Ba2FeNbO6(0 1 0) (P2_1/c), from the bulk band edges | ML-DFT-r2SCAN | valence band maximum below the vacuum level 6.12 eV
KRbRa2P2O8 (Pnma), (101) surface, from the bulk band edges | ML-DFT-HSE06 | valence band maximum below the vacuum level 5.78 eV